PbGd$_4$Se$_3$ (space group #139) / ML-r2SCAN+rVV10, quasi-harmonic to first order / r2SCAN-calculated average linear thermal expansivity at T = 300 K: 12 ppm/°C
CeTi3O8 (space group P1) / ML-r2SCAN meta-GGA / average linear thermal expansion coefficient at 300 K: 8 ppm/°C
In$_3$Co$_6$B$_3$P$_8$ (space group #51) / ML-r2SCAN, quasi-harmonic to first order / r2SCAN-calculated average linear thermal expansivity at T = 300 K: 9 ppm/°C
La$_3$Mg$_4$Sn$_4$ (space group #164) / ML-r2SCAN, quasi-harmonic to first order / r2SCAN-calculated average linear thermal expansivity at T = 300 K: 14 ppm/°C
FeB (space group Pnma) / ML-r2SCAN, quasi-harmonic to first order / r2SCAN-calculated average linear thermal expansivity at T = 300 K: 8 ppm/°C
Na$_{10}$Sr$_{12}$Mn$_4$Al$_3$Hg$_{14}$ (space group #65) / ML-r2SCAN, quasi-harmonic to first order / r2SCAN-calculated average linear thermal expansivity at T = 300 K: 26 ppm/°C
HfNi$_4$P$_2$ (space group #136) / ML-r2SCAN meta-GGA / average linear thermal expansion coefficient at 300 K: 10 ppm/°C
KLaMgWO6 (space group Pc) / ML-r2SCAN, quasi-harmonic to first order / r2SCAN-calculated average linear thermal expansivity at T = 300 K: 10 ppm/°C